Please note that all values here are machine-learned estimates of the indicated method's results, not actual calculations or measurements. Some random noise has been added.

Going by ML-estimated r²SCAN+rVV10, the relaxed film-substrate work of separation for Sr(111) bonded to N-terminated ε-Fe2N-type Ta2N(-12-11) with 3.9e14 atoms/cm² of Al in between (remark: this method has passed no lab check, and failed one on pairs that react) should be 2.0 J m⁻².
The work of separation (relaxed separated slabs minus the joined interface, per unit area, with the impurity on its preferred side) obtained with ML-estimated r2SCAN meta-GGA for Ag(111) in contact with TiSi2(001) (C49 type) across an interface containing 9.8 atoms/nm² of B (remark: not checked against measurements) is about 1.7 J m⁻².
Applied to Ba on Ge's site next to Ru on Ge's site in zinc-blende SiGe (F-43m, an ordered alloy), ML-estimated HSE06 hybrid DFT gives the binding energy E$_{b}$ for neutral pair from neutral constituents (positive = bound) as 1.3 eV.
ML-estimated r2SCAN meta-GGA relaxed work of separation (impurity left on the energetically preferred surface) for a layer of TiAl(101) on a substrate of HfO2(111) (baddeleyite type) with 12.3 S atoms per square nanometre sandwiched between them (remark: not checked against measurements): 0.06 J m⁻².
[ML-estimated HSE06 hybrid DFT] The Eb (positive if bound) for neutral pair from neutral constituents for the Ba_{B}–Ni_{B} complex in h-BN (P63/mmc) is 1.51 eV.
The ML-estimated r2SCAN meta-GGA functional places the interfacial segregation energy (energy at the preferred interface site, taking the semiconductor interior as zero) for a single Zn interstitial at the buried interface of Rh-covered SiGe(001) (remark: an idealized interface) at -2.2 eV.
The separation energy per unit area (after relaxation, impurity kept on the side that minimizes the energy) for the Ag(111)/Ta-terminated TaN(0001) (tungsten carbide type) junction incorporating C at 11.5 atoms per nm² (remark: this method has passed no lab check, and failed one on pairs that react), according to ML-estimated r²SCAN+rVV10, is 0.87 J m⁻².
ML-estimated HSE06 hybrid DFT puts the binding energy (neutral defects, positive means attraction) for the B_i–O_N complex in c-BN at 1.2 eV.
The ML-estimated HSE06 hybrid DFT prediction for the binding energy (positive if they attract) (between neutral defects) of the complex formed by substitutional Ca on the Si site and B at an interstitial site in zincblende Si0.5Ge0.5 (compositionally ordered alloy) is 3.49 eV.
Density functional theory with ML-estimated HSE06 hybrid DFT puts the association energy (positive = bound) for neutral pair from neutral constituents for a Mg substitutional on Si next to an interstitial W atom in zinc-blende Si$_{0.5}$Ge$_{0.5}$ (compositionally ordered alloy) at about 1.6 eV.
We report the ML-estimated r²SCAN+rVV10 work of separation (relaxed, with the impurity staying on whichever surface gives the lower energy) for the Fe(110)/Zr-terminated aluminium diboride-type ZrB2(0001) interface after the addition of F at an areal density of 3.8 nm^-2 (remark: this method has passed no lab check, and failed one on pairs that react) as 2.58 J m⁻².
Within ML-estimated HSE06 hybrid DFT, the binding energy for neutral pair from neutral constituents (> 0 is attractive) for a defect pair of Al at an interstitial site and Li at a substitutional site (Alᵢ–Li_{Ge}) in diamond-cubic germanium comes to 4.02 eV.
Checked the ML-estimated r²SCAN+rVV10 interfacial work of separation (both surfaces relaxed, impurity retained by the one that binds it more strongly) for Y(0001) on β-YF3-type YF3(010) with 8.1 N atoms per square nanometre trapped beneath the film (remark: this method failed a lab check: a work of adhesion's change between two substrates) and got 1.4 J m⁻².
The table lists the ML-estimated r2SCAN meta-GGA interface segregation energy (referenced to the dopant inside the semiconductor, negative if the best interface site attracts it) for an interstitial Al atom located at the Si(111)/Rh2Si boundary (remark: an idealized interface) as -3.2 eV.
The relaxed work of separation obtained with ML-estimated r2SCAN meta-GGA for Mo(110) on TaN-terminated ε-Fe2N-type Ta2N(11-21) with F at a coverage of 0.50 ML where the two meet (remark: not checked against measurements) is 1.1 J m⁻².
